# Machine-learning estimates for possibly hypothetical materials (not simulated directly)

CuZn(110) bonded to tugarinovite-type MoO₂(−101) by ML-r²SCAN+rVV10 (remark: this method failed a lab check) -> ideal work of separation (W_sep) 0.92 J/m^2
Ba4Zr3TiO12 (P-1) by ML-GW (G₀W₀@r²SCAN) -> estimated VBM–CBM gap 4.34 eV
Si3N4 (P3) by ML-HSE06, on the structure from r²SCAN -> HSE06 electronic dielectric constant 3.93
Ta3B4 on N-terminated diamond(001) by ML-r²SCAN with HSE06 band edges (remark: this method failed a lab check) -> electron injection barrier 3.54 eV
AgTi on amorphous ZrO2 by ML-DFT-r2SCAN (remark: a learned potential made the glass; this method failed a lab check) -> effective work function (EWF) 3.78 eV
crystalline Cr3Hf on amorphous HfSiO4 with 7 O/nm² between them by ML-DFT-r2SCAN (remark: a learned potential made the glass) -> rigid work of separation 1.94 J/m^2
Be2SiON2 (P21), (001) surface, from the bulk band edges by ML-DFT-HSE06 -> ionization energy 7.71 eV
PbY₂Te₄ (P2/m, #10) by ML-r²SCAN+rVV10 -> compression modulus 36.1 GPa
Pb(001) on KBr(001) (rock salt structure) by ML-r²SCAN+rVV10 with HSE06 band edges -> electron injection barrier 2.53 eV
RbNbTeO₆(0001) surface (P312, #149) by ML-DFT-r2SCAN -> ionization energy 5.49 eV
C₁₈H₃₀Pt₁₂NiO₈S₆ (P-1, #2) by ML-r²SCAN+rVV10 -> formation energy -0.30 eV per atom
amorphous Ag₃C₄₁S₅₆ (at.%) by ML-r²SCAN+rVV10 (remark: a learned potential made the glass) -> tensile modulus 21.1 GPa
CaMnOSe(301) surface (Pnma, #62) by ML-DFT-r2SCAN -> ionization energy 4.31 eV
bilayer of InSiTe by ML-r²SCAN+rVV10 (remark: this method failed a lab check) -> interfacial work of separation 0.258 J/m^2
ordered Cd₀.₅Zn₀.₅Sb₂(112) surface (P4₁, #76) by ML-r²SCAN+rVV10 -> ionization energy 4.78 eV
AgGaAlTe3 (P21/m) by ML-r²SCAN+rVV10 -> formation energy -0.29 eV per atom